| Crystal | Symmetry | System | Functional | Remark | Result |
|---|---|---|---|---|---|
| Mg4Se2Ge | I-42d | - | ML-r2SCAN+rVV10 | - | CBM effective mass 0.30 m_0 |
| RuAl(110) on AlF3(11−20) (rhombohedral trifluoride structure) | - | - | ML-r2SCAN+rVV10 | this method failed a lab check | ideal work of separation 0.35 J/m2 |
| InGaP (56.25% In)/Si<sub>0.59375</sub>Ge<sub>0.34375</sub>Sn<sub>0.0625</sub> interface, (110) orientation, at the in-plane lattice constant of InP | - | - | ML-HSE06+SOC | this method failed a lab check | VBM of In<sub>0.5625</sub>Ga<sub>0.4375</sub>P relative to Si<sub>0.59375</sub>Ge<sub>0.34375</sub>Sn<sub>0.0625</sub> -0.60 eV |
| In<sub>0.4375</sub>Ga<sub>0.5625</sub>As<sub>0.5</sub>Sb<sub>0.5</sub>/InAs interface, (110) orientation, at the in-plane lattice constant of InAs | - | - | ML-HSE06+SOC | this method failed a lab check | VBM of In<sub>0.4375</sub>Ga<sub>0.5625</sub>As<sub>0.5</sub>Sb<sub>0.5</sub> relative to InAs 0.37 eV |
| elemental rhodium | I4/mmm, no. 139 | dilute Si dopant | ML-r2SCAN meta-GGA | - | enthalpy of solution from the pure element -1.54 eV |
| amorphous Al<sub>2</sub>O<sub>3</sub>/Mo<sub>3</sub>W interface | - | - | ML-r2SCAN meta-GGA | a learned potential made the glass | work of separation W<sub>sep</sub> without relaxation 2.32 J/m2 |
| V3Zr on amorphous Al2O3 | - | - | ML-r2SCAN meta-GGA | a learned potential made the glass | work of separation W<sub>sep</sub> without relaxation 3.44 J/m2 |
| VNi2 on BAs(001) | - | - | ML-r2SCAN meta-GGA | - | specific interface energy γ<sub>i</sub> 1.16 J/m2 |
| BL HfTe | - | - | ML-r2SCAN+rVV10 | this method failed a lab check | W<sub>sep</sub> 0.505 J/m2 |
| amorphous silicon yttrium magnesium oxynitride (Si<sub>0.67</sub>Y<sub>0.27</sub>Mg<sub>0.06</sub>O<sub>1.381</sub>N<sub>0.283</sub>) | - | - | an ML model of a learned potential | - | mass density ρ<sub>m</sub> 3.30 g cm⁻³ |
| MgHfO2F2 | Cmmm | - | ML-r2SCAN meta-GGA | - | hole effective mass m<sub>p</sub>* 1.62 m_0 |
| Cu1 Ir4 Pd3 Y2 | P-4m2, no. 115 | - | ML-r2SCAN meta-GGA | - | plasma frequency ω<sub>p</sub> 3.34 eV |
| Eu1 Ga1 Ge1 Pt2 | P4<sub>2</sub>mc, no. 105 | - | ML-r2SCAN meta-GGA | - | rigidity modulus 27.6 GPa |
| a-Se<sub>0.54</sub>As<sub>0.38</sub>Te<sub>0.08</sub> | - | - | an ML model of a learned potential | - | mass density ρ<sub>m</sub> 4.39 g cm⁻³ |
| Cs1 Lu1 O8 W2 | P2/c, no. 13 | - | ML-r2SCAN meta-GGA | - | optical permittivity ε<sub>opt</sub> 3.75 |
| amorphous Ti77Ga9Hf8Nb6 oxide | - | - | ML-r2SCAN+rVV10 | a learned potential made the glass | material density 4.59 g cm⁻³ |
| crystalline V3ScN4 on amorphous Al2O3 | - | - | ML-r2SCAN meta-GGA | a learned potential made the glass | work of separation W<sub>sep</sub> without relaxation 1.26 J/m2 |
| Nb1 Rb3 S3 Te1 | Pnma, no. 62 | point defect Rb<sub>Nb</sub> | ML-HSE06 hybrid DFT | further charges may be stable | (0/1+) donor level above the valence band 0.83 eV |
| a-Se<sub>0.46</sub>Sb<sub>0.35</sub>Ba<sub>0.19</sub> | - | - | ML-r2SCAN with HSE06's shift | a learned potential made the glass; this method failed a lab check | estimated Tauc gap energy E<sub>T</sub> 1.51 eV |
| amorphous Sn80C11Si9 oxide | - | - | ML-r2SCAN+rVV10 | a learned potential made the glass | elastic modulus (E) 109 GPa |
| Au10 Ir2 La1 | Fmmm, no. 69 | - | ML-r2SCAN meta-GGA | - | ΔE<sub>f</sub> -0.16 eV/atom |
| Ba1 Co2 Fe2 Ge2 Si2 Sr1 | R3m, no. 160 | - | ML-r2SCAN, quasi-harmonic to first order | - | mean linear thermal expansion coefficient at 300 K from r2SCAN 11.5 10⁻⁶/K |
| C1 Hf3 Sb1(130) surface | Cmcm, no. 63 | - | ML-r2SCAN meta-GGA | - | workfunction 3.89 eV |
| Au5 Er2 F32 Ga1 Ta2(001) surface | P1, no. 1 | from the bulk band edges | ML-r2SCAN meta-GGA | 4f levels left out | ionisation energy 8.81 eV |